At the ML-r²SCAN+rVV10 level, VCoTe4 [C2/m] shows an absorption of a small sphere in water (400 to 700 nm) of 14 μm²/μm³.
According to ML-DFT-r2SCAN, IrW6 [R-3m] has an absorption of a small sphere in water (400 to 700 nm) of 10 μm²/μm³.
According to ML-DFT-r2SCAN, Nb9Co2Si6Ni [I4/mmm] has an absorption of a small sphere in water (400 to 700 nm) of 12 μm²/μm³.
At the ML-r²SCAN+rVV10 level, Th4Bi3Te [Cmmm] shows an absorption of a small sphere in water (400 to 700 nm) of 12 μm²/μm³.